Rough figures, taken from calculations and perturbed at random

## cubic BN, +1 state of diffusing H interstitials
approximate r2SCAN results
migration energy (in all three dimensions): 0.12 eV

## Si2N2O [Cmc21], interstitially diffusing Cu [+1], orthorhombic
approximate r2SCAN results
kinetic barrier to long-range diffusion (along [0 0 1]): 0.44 eV

## ferroelectric orthorhombic HfO2, Y on Hf's site next to Zr on Hf's site
approximate HSE06 results
fixed-charge binding energy (q = 0): 0.03 eV

## HfZrO4 [Pc], C_O substitutional defect immediately neighbouring one Al atom in place of a host Zr atom, an ordered alloy
approximate HSE06 results
binding energy of the pair in charge state 0: 1.46 eV

## α-quartz SiO2, Mg substituting for Si adjacent to interstitial Cu
approximate HSE06 results
remark: the host may rearrange around Mg_Si–Cu_i(-3); Mg_Si–Cu_i(-3) may not be converged; Mg_Si–Cu_i can rearrange into a lower defect; the host may rearrange around Cu_i(-1)
charge-conserving binding energy for Mg_Si(-2) + Cu_i(-1) → Mg_Si–Cu_i(-3): -0.51 eV

## silicon, Pd atom occupying a Si site next to interstitial H
approximate HSE06 results
E(+1/0) − E_VBM: -0.03 eV

## monoclinic ZrO2, Hf_Zr-Hf_Zr pair
approximate HSE06 results
binding energy of the 0 complex: -0.25 eV

## 4H-SiC, complex of an extra F atom between lattice sites and a single Ge atom replacing Si at nearest-neighbour separation
approximate HSE06 results
binding energy (positive if they attract) (Fermi level at the valence band's top): 0 eV

## rutile SnO2 [P42/mnm], first-neighbour pair formed by an interstitial H atom and interstitial H
approximate HSE06 results
Fermi-level-dependent binding energy at the conduction band's bottom: -0.21 eV

## diamond, As on C's site next to interstitial C
approximate HSE06 results
transition level below conduction band (0/-1): 0.92 eV

## wurtzite GaN, empty Ga lattice site paired with the H_i defect at nearest-neighbour distance
approximate HSE06 results
depth of the +1/0 level below the CBM: 2.76 eV

## wurtzite AlN, B on Al's site next to interstitial N
approximate HSE06 results
complex binding energy, B_Al(0) + N_i(-1) → B_Al–N_i(-1): 1.98 eV

## zinc-blende AlAs, Si at a site normally held by Al paired with Si occupying one Al site at nearest-neighbour distance
approximate HSE06 results
reaction energy gain for Si_Al(+1) + Si_Al(+1) + 2 e⁻ → Si_Al–Si_Al(0): 0.14 eV

## bixbyite In2O3 [Ia-3], Si on In's site next to a vacancy of In
approximate HSE06 results
remark: the host may rearrange around Si_In–v_In(+2); the host may rearrange around v_In(+1)
binding energy associated with Si_In(+1) + v_In(+1) → Si_In–v_In(+2): 1.52 eV

## α-Al2O3, nearest-neighbor pair of a vacancy on the O site and Y replacing an Al atom
approximate HSE06 results
transition level above valence band (+1/0): 4 eV

## zinc-blende CdTe, Cl substituting Te and migrating via a Te vacancy in charge state +1
approximate r2SCAN results
remark: The lowest form's or the saddle's largest moves, in the smaller cell and then in HSE06, add up to over 0.8 Å, so HSE06's value is less sure
migration enthalpy (in all three dimensions): 1.56 eV

## fluorite CaF2, interstitially diffusing H, q = +1
approximate HSE06 results
hopping barrier for long-range diffusion (in all three dimensions): 0.43 eV

## rutile (TiO2), complex of F in place of one O atom and a missing Ti atom
approximate HSE06 results
remark: sensitive to the host's soft mode; F_O–v_Ti(+2) can rearrange into a lower defect; the host may rearrange around F_O–v_Ti(+2); a lower state of F_O–v_Ti(+2) may be missing; the host may rearrange around F_O–v_Ti(+1); F_O–v_Ti can rearrange into a lower defect
+2/+1 thermodynamic level (from VBM): 0.32 eV